Surrogate-model predictions

At the estimated DFT-r2SCAN level, interstitial hafnium diffusion in rhombohedral lanthanum aluminate (q=+4) shows a migration barrier of 2.82 eV. At the estimated DFT-r2SCAN level, interstitial gallium diffusion in garnet YAG (q=+1) shows a migration barrier of 0.66 eV. According to estimated DFT-HSE06, Cu migration by the vacancy mechanism in SiC (P63mc) (4H, on C's site, paired with a vacancy of C, charge -2) has a migration barrier of 3.74 eV. At the ML-predicted DFT-r2SCAN level, diffusion of the Cl_C-V_C complex in rock salt tantalum carbide shows a migration barrier of 3.38 eV. At the surrogate DFT-r2SCAN level, diffusion of the N_S-V_S complex in zinc blende ZnS (q=-1) shows a migration barrier of 2.72 eV. According to surrogate DFT-HSE06, S migration by the vacancy mechanism in ZrO2 (P42/nmc) (tetragonal, on O's site, paired with a vacancy of O, charge 0) has a migration barrier of 2.64 eV. According to surrogate DFT-r2SCAN, interstitial carbon diffusion in zircon-type hafnium silicate (q=0) has a migration barrier of 1.67 eV. At the surrogate DFT-HSE06 level, I migration by the interstitial mechanism in Y2O3 (Ia-3) (bixbyite, charge +1) shows a migration barrier of 1.45 eV.